README: all listed values are machine-learned estimates of what the stated method would give and should not be cited as calculations or measurements. Some random noise has been added.

For H on O's site next to interstitial Ru in rutile TiO2 (P42/mnm), the E_b (> 0 is attractive) for neutral pair from neutral constituents expected from surrogate HSE06 is 2.80 eV.
Here the complex binding energy (neutral pair from neutral constituents, positive if bound) for interstitial Mn next to interstitial Ti in wurtzite ZnO (P63mc) is given by surrogate HSE06 as 1.97 eV.
Within surrogate HSE06, the binding energy (positive if they attract) (between neutral defects) for S(N)-F(i) in boron nitride (BN) (F-43m) comes to 3.1 eV.
For the binding energy (positive if they attract) (between neutral defects) of a Mo interstitial defect neighboring an Ag interstitial defect in hexagonal boron nitride, surrogate HSE06 yields 1.3 eV.
System: a tungsten–tin defect pair (W_i–Sn_B) in hexagonal boron nitride; functional: surrogate HSE06; binding energy (positive if they attract) (between neutral defects): 1.7 eV.
Surrogate HSE06 puts the binding energy (positive if they attract) (between neutral defects) for Ge on Sr's site next to interstitial Pd in tetragonal SrTiO3 (I4/mcm) at about 2.39 eV.
Using surrogate HSE06, we find that the pair binding energy (neutral pair from neutral constituents, isolated defects minus complex) for interstitial F next to interstitial Na in h-BN (P63/mmc) is about 4.1 eV.
[surrogate HSE06] The binding energy (neutral defects, positive if bound) for V$_\text{F}$-Si$_\text{F}$ in CaF$_{2}$ (Fm$\bar{3}$m, no. 225) is about 2.6 eV.
Going by surrogate HSE06, the pair binding energy for neutral pair from neutral constituents (energy released on pairing) for the chromium interstitial neighboring the vanadium interstitial in theta-aluminum(III) oxide should be 2.54 eV.
Going by surrogate HSE06, the pair binding energy (neutral defects, positive means attraction) for a Ti–vacancy defect pair (Ti_Ge–V_O) in α-quartz GeO2 should be about -0.6 eV.
In the case of the Cr–Se complex (Cr_i–Se_As) in zinc-blende aluminum arsenide (F-43m), the binding energy (positive if they attract) (between neutral defects) from surrogate HSE06 is -0.01 eV.
With surrogate HSE06, the E_bind (> 0 is attractive) for neutral pair from neutral constituents for the complex formed by a Ba atom occupying a Hf lattice site and Ti in an interstitial position in HfSiO4 (I41/amd) is 7.6 eV.
System: a Nb(i)-Fe(i) pair in zinc telluride (F-43m); functional: surrogate HSE06; pair binding energy (neutral pair from neutral constituents, energy released on pairing): 2.2 eV.
The surrogate HSE06 functional places the binding energy (positive if they attract) (between neutral defects) for P on Sb's site next to interstitial Mn in zinc-blende GaSb (F-43m) at about 0.3 eV.
Evaluating the binding energy (positive if they attract) (between neutral defects) for the Cu_i-F_i associate in CuAu-type GaInAs2 (ordered alloy phase) with surrogate HSE06 gives about 1.0 eV.
Within surrogate HSE06, the pairing energy (> 0 is attractive) for neutral defects for the Si–vacancy complex (Si_Al–V_O) in rhombohedral LAO comes to -0.31 eV.
We report the surrogate HSE06 binding energy (positive if they attract) (between neutral defects) for a defect pair of a scandium-for-molybdenum substitution and a tungsten-for-molybdenum substitution (Sc_Mo–W_Mo) in molybdenite (MoS₂) (#194) as 0.63 eV.
